Output of a DFT surrogate for materials that may not exist (not simulated directly)

[ML-DFT (r2SCAN)] amorphous Se75Ti15Y10 oxynitride with 37% N (remark: a learned potential made the glass): ΔE_form = -1.38 eV per atom
[ML-r²SCAN+rVV10] amorphous Li60B31Si9 oxide (remark: a learned potential made the glass): density = 2.31 g/cm³
[ML-r²SCAN+rVV10 with HSE06 band edges] Ba3In2P4 (C2/c), In vacancy, in the growth that favours it most (remark: further charges may be stable): midgap formation energy = 1.75 eV
[ML-r²SCAN+rVV10 on a learned potential's paths] MgCdTe₂ (R3m), Vac_Mg migration, ion charge: 2, path: the easiest: E_mig = 0.84 eV
[ML-DFT (r2SCAN)] Lu₉InAl₂ (P4/mmm): plasma frequency = 2.89 eV
[ML-DFT (r2SCAN)] Y3In4As4 (Pmmm): incompressibility = 60 GPa
[ML-HSEsol] CrGaP (Immm): formation energy = -0.26 eV per atom
[ML-r²SCAN+rVV10 with HSE06 band edges] tetragonal Sr₂ZnN₂(001) on top of monoclinic BiSe₂(100): valence band lineup (Sr₂ZnN₂ measured from BiSe₂) = 0.45 eV